{"formula": "(114)-oriented Al4ZnPd2Zr surface", "sg": "No. 139", "xc": "ML-r2SCAN", "adsorption energy E_ads of H at the r2SCAN level [eV]": -0.59}
{"formula": "Zr8B2CN", "sg": "P2/m", "case": "(001) surface", "xc": "ML-BEEF-vdW, on RPBE's structures", "E_ads(H) from BEEF-vdW [eV]": -1.24}
{"formula": "(-111)-oriented Ni7ZrSi8 surface", "sg": "No. 2", "xc": "ML-RPBE", "RPBE adsorption energy of O [eV]": -1.31}
{"formula": "(110)-oriented Zr2ZnHgO6 surface", "sg": "No. 15", "xc": "an ML model of the study of adsorption in HSE06+D4 (starting from r²SCAN's structures)", "OH adsorption energy (HSE06+D4) [eV]": 1.88}
{"formula": "(10-12)-oriented Mg3PO4 surface", "sg": "No. 164", "xc": "an ML model of the study of adsorption in HSE06 (starting from r²SCAN's structures)", "energy of hydrogen adsorption with the Heyd–Scuseria–Ernzerhof (HSE06) functional [eV]": -0.43}
{"formula": "(0001)-oriented Ag12La2As7 surface", "sg": "No. 174", "xc": "ML-r2SCAN", "adsorption energy E_ads of H at the r2SCAN level [eV]": -0.23}
{"formula": "Ir4Pd5", "sg": "I4/mmm", "case": "(301) surface", "xc": "an ML model of the study of adsorption in HSE06+D4 (starting from r²SCAN's structures)", "H2O adsorption energy (HSE06+D4) [eV]": -0.74}
{"formula": "(001)-oriented HfYN2 surface", "sg": "No. 59", "xc": "an ML model of the study of adsorption in HSE06+D4 (starting from r²SCAN's structures)", "E_ads(N) from HSE06+D4 [eV]": -0.01}